Machine-learning estimates, not calculations

According to ML-r2SCAN+rVV10, PbWO4 (101) covered by Mo (110) (remark: this method failed a lab check: a work of adhesion's change between two substrates) has a separation work of 0.85 J m⁻². At the ML-r2SCAN+rVV10 level, the Pm-3m YPt3 (100)/Fd-3m Ge (111) interface (remark: this method failed a lab check: work of separation) shows an ideal work of separation (W_sep) of 3.03 J m⁻². At the ML-r2SCAN+rVV10 level, the Im-3m V (110)/I4/mmm Na2HgO2 (110) interface (remark: this method failed a lab check: work of separation) shows an ideal work of separation (W_sep) of 4.5 J m⁻². According to ML-r2SCAN+rVV10, the Pm-3m PrMg (110)/P-6m2 WC (11-20) interface has an ideal work of separation (W_sep) of 3.14 J m⁻². According to ML-r2SCAN+rVV10, the P4/mmm NbIr (100)/C2/m As2Te3 (201) interface (remark: this method failed a lab check: work of separation) has an ideal work of separation (W_sep) of 2.93 J m⁻². According to ML-r2SCAN+rVV10, the Pm-3m CuAu3 (110)/Im-3m Ta (110) interface has an ideal work of separation (W_sep) of 4.11 J m⁻². According to ML-r2SCAN+rVV10, the P63/mmc Ta2GaC (0001)/P4/nmm SmSF (001) interface (remark: this method failed a lab check: work of separation) has an ideal work of separation (W_sep) of 2.59 J m⁻². At the ML-r2SCAN+rVV10 level, R-3m CsICl2(10-11) on F-43m ScPtSb(110) shows an ideal work of separation (W_sep) of 1.72 J m⁻². According to ML-r2SCAN+rVV10, the Pnma GeSe (001)/P42/mnm TiO2 (100) interface has an ideal work of separation (W_sep) of 0.44 J m⁻². At the ML-r2SCAN+rVV10 level, the Fm-3m Co2FeAl (111)/P63/mcm Sc5Ge3 (0001) interface shows an ideal work of separation (W_sep) of 3.52 J m⁻². According to ML-r2SCAN+rVV10, I4/mcm Nb5Ge3(110) on R-3 Mo3Te4(01-12) has an ideal work of separation (W_sep) of 1.96 J m⁻². At the ML-r2SCAN+rVV10 level, the P63/mmc Ti3Al (10-10)/I-4 InPS4 (100) interface (remark: this method failed a lab check: work of separation) shows an ideal work of separation (W_sep) of 2.71 J m⁻². According to ML-r2SCAN+rVV10, Si-ended Ti3SiC2 (0001) covered by Ni (001) (remark: this method has passed no lab check, and failed one on pairs that react) has a separation work of 5.14 J m⁻². At the ML-r2SCAN+rVV10 level, the P4/mbm Nb3B2 (100)/P6/mmm AlB2 (0001) interface shows an ideal work of separation (W_sep) of 4.56 J m⁻². According to ML-r2SCAN+rVV10, Pm-3m TiTc(100) on Im-3m Cs(110) has an ideal work of separation (W_sep) of 0.95 J m⁻². At the ML-r2SCAN+rVV10 level, SnO2 (101) covered by Al3Sc (111) (remark: this method failed a lab check: a work of adhesion's change between two substrates) shows a separation work of 3.71 J m⁻². At the ML-r2SCAN+rVV10 level, the Imm2 Cu2GeTe3 (010)/Fm-3m Al (100) interface shows an ideal work of separation (W_sep) of 1.01 J m⁻². According to ML-r2SCAN+rVV10, the P63/mmc Sr (10-10)/I4/mcm Cr5B3 (101) interface has an ideal work of separation (W_sep) of 2.43 J m⁻². At the ML-r2SCAN+rVV10 level, the R-3m Sr3V2O8 (0001)/R-3 MgPdF6 (01-12) interface shows an ideal work of separation (W_sep) of 0.65 J m⁻². At the ML-r2SCAN+rVV10 level, Ir(001) on Si2N2O(010) (sinoite structure) (remark: this method failed its lab check) shows a separation work of 2.76 J m⁻². According to ML-r2SCAN+rVV10, the P6/mmm LaCu2 (0001)/Fm-3m GdSb (100) interface has an ideal work of separation (W_sep) of 1.87 J m⁻². At the ML-r2SCAN+rVV10 level, P21212 Pd7Se4(010) on Pbcn Mo2C(010) shows an ideal work of separation (W_sep) of 3.56 J m⁻². At the ML-r2SCAN+rVV10 level, P-421m AgYTe2(100) on R-3m BaGeF6(01-12) shows an ideal work of separation (W_sep) of 0.7 J m⁻². According to ML-r2SCAN+rVV10, the I41/amd WB (001)/Pm-3m MgAu (110) interface has an ideal work of separation (W_sep) of 2.46 J m⁻².